ML estimates (not first-principles results).

an ML model of the study of adsorption in HSE06+D4 (starting from r²SCAN+rVV10's structures) run on Pd7Sn2Ag3In28Li7 (space group #156), (10-12) face finished: ΔE_ads(CO) at the HSE06-D4 level = -0.84 eV
an ML model of the study of adsorption in HSE06+D4 (starting from r²SCAN's structures) run on Zn7Ni5Ca (space group #44), (001) face finished: ΔE_ads(CO) at the HSE06-D4 level = -2.02 eV